intermetallic Ca2Pt3AgAl4 (P-4m2) by ML-r²SCAN → largest intraband plasma frequency 5.3 eV
Ca3Cu3Fe4Pt6Ti3 (P1) by ML-r²SCAN → largest intraband plasma frequency 2.7 eV
tantalum cobalt tin arsenide Ta4Co12Sn2As9 (I4/mmm) by ML-r²SCAN → largest intraband plasma frequency 2.7 eV
intermetallic Ba2MgSn5 (Cmcm) by ML-r²SCAN → largest intraband plasma frequency 3.1 eV
intermetallic Mg2ZrGa4 (I4/mmm) by ML-r²SCAN → largest intraband plasma frequency 5.6 eV
Ge4MnS (C2/m) by ML-r²SCAN → largest intraband plasma frequency 3.1 eV
intermetallic TaAu2Ga4 (P-421m) by ML-r²SCAN → largest intraband plasma frequency 4.3 eV
Ti9In2Ga4Cu6Ir3 (Pmmm) by ML-r²SCAN → largest intraband plasma frequency 2.8 eV